Q: What does ML-r2SCAN+rVV10 give for Br4Cl2Cs2Zr [I4/mmm]?
A: The cohesive energy is 3.86 eV/atom.

Task: estimate the ML-DFT (r2SCAN) result for Co5Cu13 [Pm].
Answer: cohesive energy 4.06 eV/atom

Q: What does ML-DFT (r2SCAN) give for Cu5MgSi13Ti3 [P2/m]?
A: The cohesive energy is 4.52 eV/atom.

Task: estimate the ML-DFT (r2SCAN) result for AuLa2P4Pd3 [P-4m2].
Answer: cohesive energy 4.70 eV/atom

Q: What does ML-DFT (r2SCAN) give for Ba2In2NiRuSr2 [Amm2]?
A: The cohesive energy is 3.09 eV/atom.

Q: What does ML-DFT (r2SCAN) give for Hf2RhTa [P4/mmm]?
A: The cohesive energy is 7.00 eV/atom.

Task: estimate the ML-r2SCAN+rVV10 result for Ge3Si2Sr5 [C222].
Answer: cohesive energy 3.82 eV/atom

Task: estimate the ML-DFT (r2SCAN) result for Hf2Mg9GaAu4 [P3].
Answer: cohesive energy 3.17 eV/atom

Task: estimate the ML-r2SCAN+rVV10 result for C4H10GaClMg2O [P-1].
Answer: cohesive energy 3.94 eV/atom

Q: What does ML-DFT (r2SCAN) give for Ge2O6Pb [P2_1/c]?
A: The cohesive energy is 4.52 eV/atom.

Q: What does ML-r2SCAN+rVV10 give for CsLiSnSe3 [I-42d]?
A: The cohesive energy is 3.36 eV/atom.

Task: estimate the ML-r2SCAN+rVV10 result for Co2MnSe4 [C2/m].
Answer: cohesive energy 3.93 eV/atom

Q: What does ML-r2SCAN+rVV10 give for Ga4Ge3O12 [P4_2/m]?
A: The cohesive energy is 5.03 eV/atom.

Q: What does ML-DFT (r2SCAN) give for Ti4NbPd3 [P4/mmm]?
A: The cohesive energy is 5.06 eV/atom.

Q: What does ML-DFT (r2SCAN) give for CeZr2 [Fd-3m]?
A: The cohesive energy is 5.08 eV/atom.

Q: What does ML-r2SCAN+rVV10 give for Co2Pb4RhS12 [C2/m]?
A: The cohesive energy is 3.75 eV/atom.

Task: estimate the ML-DFT (r2SCAN) result for LiAl3B7C3 [Pm].
Answer: cohesive energy 5.83 eV/atom

Q: What does ML-DFT (r2SCAN) give for STi2 [Pnma]?
A: The cohesive energy is 5.31 eV/atom.

Task: estimate the ML-DFT (r2SCAN) result for MgPd6Zr [P4/mmm].
Answer: cohesive energy 4.67 eV/atom

Task: estimate the ML-DFT (r2SCAN) result for Ba6Pa6Fe2S21O4 [Cmcm].
Answer: cohesive energy 5.45 eV/atom

Task: estimate the ML-DFT (r2SCAN) result for AgAl2Zr2 [I4/mmm].
Answer: cohesive energy 4.66 eV/atom

Q: What does ML-DFT (r2SCAN) give for B24PdY12Zn35 [C2/m]?
A: The cohesive energy is 3.88 eV/atom.

Q: What does ML-r2SCAN+rVV10 give for BaCdSe4Sn [I222]?
A: The cohesive energy is 3.64 eV/atom.

Task: estimate the ML-DFT (r2SCAN) result for FeGa23N12 [Pmm2].
Answer: cohesive energy 3.86 eV/atom

Task: estimate the ML-DFT (r2SCAN) result for Ce6IrNi [Pmc2_1].
Answer: cohesive energy 4.77 eV/atom

Q: What does ML-DFT (r2SCAN) give for YRh2Sc4 [Fm-3]?
A: The cohesive energy is 5.11 eV/atom.

Q: What does ML-DFT (r2SCAN) give for GaMoO5Zr12 [R-3]?
A: The cohesive energy is 6.37 eV/atom.

Q: What does ML-DFT (r2SCAN) give for Au6InZn5 [P2/m]?
A: The cohesive energy is 2.68 eV/atom.

Task: estimate the ML-r2SCAN+rVV10 result for Rb3S8Sb3Zr [R-3m].
Answer: cohesive energy 3.82 eV/atom

Task: estimate the ML-DFT (r2SCAN) result for Mg4CoGe9N16 [P21].
Answer: cohesive energy 4.46 eV/atom

Q: What does ML-DFT (r2SCAN) give for Zr5O3 [C2/m]?
A: The cohesive energy is 6.84 eV/atom.

Task: estimate the ML-DFT (r2SCAN) result for CuGa2Sr2Zn [Ibam].
Answer: cohesive energy 2.79 eV/atom